Estimates, from a fitted model

# ML-estimated bulk modulus [GPa]; ML-estimated highest phonon frequency [cm⁻¹]; ML-estimated formation enthalpy [eV/atom]; ML-estimated volume per atom [Å³]
CeZn0.9Sb0.1: 48 153 -0.45 25.8
Cu6I5: 36 150 -0.33 27.4
CoTaO₄: 200 883 -2.32 10.87
Rb3BeF5: 28 686 -3.23 18.05
BaAg<sub>4</sub>Se<sub>2</sub>O<sub>7</sub>: 51 739 -1.08 16.13
Ca<sub>3</sub>Er<sub>2</sub>SiBi<sub>2</sub>O<sub>11</sub>: 100 869 -2.92 14.24
La4Ni2.25Mg0.75O10: 150 677 -2.89 12.36
Cd<sub>1.3</sub>Bi<sub>0.0306</sub>Pr<sub>0.0052</sub>H<sub>1.7</sub>: 35 1326 0.10 13.72
Gd<sub>2</sub>Pt<sub>2</sub>Pb: 100 165 -1.01 22.6
Ca<sub>3</sub>GaN<sub>3</sub> (#123): 90 698 -0.93 16.32
Mn<sub>7</sub>P<sub>3</sub>: 110 429 -0.51 12.21
Al<sub>2</sub>Fe<sub>3</sub>Si<sub>4</sub>O<sub>14</sub>: 170 1038 -2.79 9.67
ZnSnP2O7: 49 1172 -2.19 13.05
YbTiSi: 80 326 -0.65 19.84
TlP (Pm-3m): 51 223 0.02 24.9
Ba<sub>5</sub>Al<sub>5</sub>In: 30 254 -0.35 32.8